Surrogate-model predictions

compound	symmetry	system	theory	remark	result
cubic diamond (carbon)	-	vacancy–nitrogen complex (V_C–N_i)	surrogate HSE06	shallow levels aren't counted	(+2/+1) thermodynamic transition level above the valence band edge 0.23 eV
cadmium(II) telluride	-	arsenic–calcium complex (As_Te–Ca_Cd)	surrogate HSE06	-	E_bind (As_Te (q = +1) + Ca_Cd (q = 0) -> (As_Te–Ca_Cd) (q = +1), energy released on pairing) 0.33 eV
3C-carborundum	F-43m	aluminum–aluminum complex (Al_C–Al_Si)	ML-HSE06	shallow levels aren't counted	(0/-1) thermodynamic transition level above the valence band edge 1.65 eV
corundum (aluminum(III) oxide)	-	hafnium–carbon complex (Hf_Al–C_i)	ML-HSE06	shallow levels aren't counted	(+1/0) thermodynamic transition level above the valence band edge 4.35 eV
monoclinic ZrO2	P21/c	C on Zr's site next to interstitial Ni	ML-HSE06	-	E_bind (E_F at midgap, energy released on pairing) 1.68 eV
TiO2	P42/mnm	Ta migration by the vacancy mechanism, rutile, on Ti's site, paired with a vacancy of Ti, charge -3	ML-r²SCAN	-	migration barrier 2.41 eV
β-gallium sesquioxide	-	iron–chlorine complex (Fe_Ga–Cl_i)	ML-predicted HSE06	-	E_bind (neutral defects, energy released on pairing) 0.41 eV
low quartz (silicon(IV) oxide)	-	scandium–nitrogen complex (Sc_Si–N_i)	ML-HSE06	-	E_bind (Sc_Si (q = -1) + N_i (q = 0) -> (Sc_Si–N_i) (q = -1), energy released on pairing) 0.49 eV
aluminium nitride	-	silver–calcium complex (Ag_Al–Ca_Al)	ML-predicted HSE06	shallow levels aren't counted	(0/-1) thermodynamic transition level above the valence band edge 1.13 eV
germanium	-	beryllium–oxygen complex (Be_i–O_i)	ML-estimated HSE06	-	E_bind (neutral defects, energy released on pairing) 0.67 eV
o-hafnium(IV) oxide	Pca2_1	scandium–chromium complex (Sc_Hf–Cr_i)	ML-estimated HSE06	-	E_bind (Sc_Hf (q = -1) + Cr_i (q = +2) -> (Sc_Hf–Cr_i) (q = +1), energy released on pairing) 0.72 eV
rutile tin(IV) oxide	P4_2/mnm	copper–oxygen complex (Cu_Sn–O_Sn)	surrogate HSE06	shallow levels aren't counted	(-2/-3) thermodynamic transition level above the valence band edge 2.52 eV